Output of a DFT surrogate for materials that may not exist (not calculations).

According to ML-DFT-r2SCAN, Cd₂FeNbO₆ in C2/m has a mean lattice thermal conductivity with one isotope of each element at 300 K by the Boltzmann equation in r2SCAN of 3.3 W/(m K).